Estimates, from a fitted model

For each compound: ML-estimated thermal conductivity λ [W/mK]; ML-estimated highest phonon frequency [cm⁻¹]; ML-estimated incompressibility [GPa]; ML-estimated volume per atom [Å³]
LaInGeSe3S2 = 0.85 360 42.9 25.7
EuGa2ScSe6 = 1.04 305 44.4 25.3
Hf0.11Zr0.89SiO4 = 10.3 1013 231 10.92
Ta2CuS6 = 4.94 425 55 19.56
BeAl1.99Cr0.01O4 = 31.2 894 246 8.13
FeSb = 5.6 255 84 17.70
RbEr(MoO4)2 = 2.38 955 46.0 16.35
La4Zn2As5 = 1.50 231 68 25.5
ScAsPd = 4.15 255 126 17.11
Sc3Fe5Sn2O16 = 5.7 713 189 11.23
Na2YLuF8 = 3.42 450 76 12.66
BeSiP2 = 65 613 105 16.54
LuP3Se0.9O8.1 = 2.81 1269 37.7 15.61
ZrTeN2O6 (space group #146) = 2.07 1427 32.8 14.46
InSi0.3F3 = 1.12 747 26.9 15.78
Gd0.97Sc0.03VO4 = 7.9 879 125 13.67